1. amorphous Lu₀.₄₁Al₀.₃₃La₀.₂₆Ox: ML-r²SCAN+rVV10 (remark: a learned potential made the glass) mass density (ρ) 6.6 g cm⁻³
2. amorphous Fe₀.₈Co₀.₀₉P₀.₀₆W₀.₀₅: ML-DFT-r2SCAN (remark: a learned potential made the glass) mass density (ρ) 8.4 g cm⁻³
3. amorphous Zn₀.₇₃Si₀.₁₃In₀.₀₈Sn₀.₀₆O₁.₂₃: ML-r²SCAN+rVV10 (remark: a learned potential made the glass) mass density (ρ) 5.3 g cm⁻³
4. amorphous Ca93Sc7 oxide: ML-r²SCAN+rVV10 (remark: a learned potential made the glass) mass density (ρ) 2.9 g cm⁻³